Surrogate-model predictions

{"compound": "polar orthorhombic HfO2", "system": "Ta substituting for Hf as a nearest neighbour of W at a site normally held by Hf", "method": "estimated HSE06", "remark": "shallow levels aren't counted", "ε(-7/-8) measured down from the conduction band edge [eV]": 0.2}
{"compound": "wurtzite GaN", "space_group": "P63mc", "system": "Li_Ga substitutional defect and the Y_Ga substitutional defect side by side", "method": "ML-estimated HSE06", "remark": "shallow levels aren't counted", "E_C − ε(-1/-2) [eV]": 1.95}